Surrogate-model predictions

With ML-r2SCAN+rVV10, we obtain for CaTi2O4(010) with a HfTe3(001) overlayer a separation work of 1.36 J/m².
With ML-r2SCAN+rVV10, we obtain for RbTbS2(10-14) with a CaMg2As2(10-11) overlayer a separation work of 0.67 J/m².
With ML-r2SCAN+rVV10, we obtain for SrGa2Te4(010) with a ZnSnAs2(101) overlayer a separation work of 0.45 J/m².
With ML-r2SCAN+rVV10, we obtain for W2B(001) with a Nb(110) overlayer a separation work of 5.7 J/m².
Calculations on Pm-3m HoHg(110) on I4/mmm K2MgH4(001) with ML-r2SCAN+rVV10 (remark: this method failed a lab check: work of separation) yield a separation work of 0.61 J/m².
With ML-r2SCAN+rVV10, we obtain for NaMgF3(010) with a Ru(10-10) overlayer (remark: this method failed a lab check: work of separation) a separation work of 0.71 J/m².
With ML-r2SCAN+rVV10, we obtain for P63/mmc La(0001) on F-43m BAs(111)B (remark: this method failed a lab check: work of separation) a separation work of 2.48 J/m².
With ML-r2SCAN+rVV10, we obtain for NdAlO3(11-20) with a cubic ZnS(110) overlayer a separation work of 0.85 J/m².
With ML-r2SCAN+rVV10, we obtain for P6/mmm ThIr5(0001) on P-31c Ti6O(0001) a separation work of 7.24 J/m².
With ML-r2SCAN+rVV10, we obtain for Ti5Te4(110) with a CuAu3(100) overlayer a separation work of 1.4 J/m².
With ML-r2SCAN+rVV10, we obtain for BaO(100) with an ε-GaSe(0001) overlayer a separation work of 0.3 J/m².
Calculations on NbIr3(111) with a ZrRh3(100) overlayer with ML-r2SCAN+rVV10 yield a separation work of 4.78 J/m².
With ML-r2SCAN+rVV10, we obtain for P63/mmc Ti3Al(0001) on Fm-3m Al(111) a separation work of 3.8 J/m².
Calculations on P-421c Pd4Se(100) on P63mc MoN(10-11) with ML-r2SCAN+rVV10 yield a separation work of 3.16 J/m².
Calculations on Ti4O5(001) with a BaNb7O9(001) overlayer with ML-r2SCAN+rVV10 yield a separation work of 1.39 J/m².
With ML-r2SCAN+rVV10, we obtain for Co2MnSi(111) with a Co2AlSi2(0001) overlayer a separation work of 5.48 J/m².
With ML-r2SCAN+rVV10, we obtain for Cr5B3(001) with a MnPd(001) overlayer a separation work of 5.82 J/m².
Calculations on Ti3SiC2(0001) with a LuIr2(110) overlayer with ML-r2SCAN+rVV10 yield a separation work of 5.49 J/m².
With ML-r2SCAN+rVV10, we obtain for R-3m LiPb(10-11) on P42/mnm RuO2(110) a separation work of 2.39 J/m².
With ML-r2SCAN+rVV10, we obtain for Ta5B6(010) with a TaP(101) overlayer a separation work of 4.26 J/m².
Calculations on ScAs(100) with a Ba2Nb5O9(001) overlayer with ML-r2SCAN+rVV10 yield a separation work of 1.12 J/m².
Calculations on Ba2ZnBi2(110) with a SrGa4(103) overlayer with ML-r2SCAN+rVV10 (remark: this method failed a lab check: work of separation) yield a separation work of 0.87 J/m².
Calculations on BaAgSb(10-12) with an Ag3Sn(001) overlayer with ML-r2SCAN+rVV10 (remark: this method failed a lab check: work of separation) yield a separation work of 1.18 J/m².
Calculations on Pbcn V2C(110) on Cmc21 BaMgF4(010) with ML-r2SCAN+rVV10 (remark: this method failed a lab check: work of separation) yield a separation work of 1.19 J/m².